Machine-learning estimates for materials that may not exist (not simulated directly).

non-crystalline Ge29In25Se21Te25 | ML-r²SCAN+rVV10 (remark: a learned potential made the glass) | energy of formation -0.17 eV atom⁻¹
amorphous As6Te63Se31 | ML-r²SCAN+rVV10 (remark: a learned potential made the glass) | energy of formation 0.10 eV atom⁻¹
non-crystalline La0.55Ti0.45O1.725 | ML-r²SCAN+rVV10 (remark: a learned potential made the glass) | energy of formation -3.63 eV atom⁻¹
non-crystalline As5S16Se79 | ML-r²SCAN+rVV10 (remark: a learned potential made the glass) | energy of formation 0.09 eV atom⁻¹
non-crystalline Al0.5Zn0.31Ga0.19O1.345 | ML-r²SCAN+rVV10 (remark: a learned potential made the glass) | energy of formation -2.53 eV atom⁻¹
amorphous C84H16 at 3.125 g/cm³ | ML-r²SCAN+rVV10 (remark: a learned potential made the glass) | energy of formation 0.51 eV atom⁻¹
non-crystalline Y0.45Al0.35Pb0.2O1.4 | ML-r²SCAN+rVV10 (remark: a learned potential made the glass) | energy of formation -3.20 eV atom⁻¹
amorphous Y54Zr46 oxynitride with 48% N | ML-r²SCAN+rVV10 (remark: a learned potential made the glass) | energy of formation -2.72 eV atom⁻¹
non-crystalline Ta0.53Ga0.3La0.17O2.03 | ML-r²SCAN+rVV10 (remark: a learned potential made the glass) | energy of formation -2.91 eV atom⁻¹
amorphous Ba77Ge23 oxide | ML-r²SCAN+rVV10 (remark: a learned potential made the glass) | energy of formation -2.74 eV atom⁻¹
non-crystalline Ta0.53Hf0.35Nb0.07Zr0.05O2.3 | ML-r²SCAN+rVV10 (remark: a learned potential made the glass) | energy of formation -3.26 eV atom⁻¹
non-crystalline Zr0.42Hf0.37La0.21O1.895 | ML-r²SCAN+rVV10 (remark: a learned potential made the glass) | energy of formation -3.74 eV atom⁻¹
non-crystalline Ti0.66Zr0.34O2 | ML-r²SCAN+rVV10 (remark: a learned potential made the glass) | energy of formation -3.43 eV atom⁻¹
non-crystalline Al0.43Si0.26Zr0.23Sr0.08OxNy (N/(N+O) = 0.44) | ML-r²SCAN+rVV10 (remark: a learned potential made the glass) | energy of formation -2.38 eV atom⁻¹
non-crystalline Sn0.5Ga0.26Zn0.24O1.63 | ML-r²SCAN+rVV10 (remark: a learned potential made the glass) | energy of formation -1.78 eV atom⁻¹
amorphous Si60C22N18 at 2.239 g/cm³ | ML-r²SCAN+rVV10 (remark: a learned potential made the glass) | energy of formation -0.02 eV atom⁻¹
non-crystalline Au8Cu25Te67 | ML-r2SCAN (remark: a learned potential made the glass) | energy of formation 0.05 eV atom⁻¹
amorphous Al77Mg23 oxynitride with 13% N | ML-r²SCAN+rVV10 (remark: a learned potential made the glass) | energy of formation -2.89 eV atom⁻¹
non-crystalline Ga0.39Al0.24Sn0.21In0.16O1.605 | ML-r²SCAN+rVV10 (remark: a learned potential made the glass) | energy of formation -2.18 eV atom⁻¹
amorphous Ga34Te34S32 | ML-r²SCAN+rVV10 (remark: a learned potential made the glass) | energy of formation -0.41 eV atom⁻¹
non-crystalline Al0.81Sr0.19O1.405 | ML-r²SCAN+rVV10 (remark: a learned potential made the glass) | energy of formation -3.26 eV atom⁻¹
non-crystalline As23Sb16Se61 | ML-r²SCAN+rVV10 (remark: a learned potential made the glass) | energy of formation -0.08 eV atom⁻¹
amorphous Zn37La36Si27 oxide | ML-r²SCAN+rVV10 (remark: a learned potential made the glass) | energy of formation -2.90 eV atom⁻¹
non-crystalline Te0.63La0.28Bi0.09O1.815 | ML-r²SCAN+rVV10 (remark: a learned potential made the glass) | energy of formation -1.86 eV atom⁻¹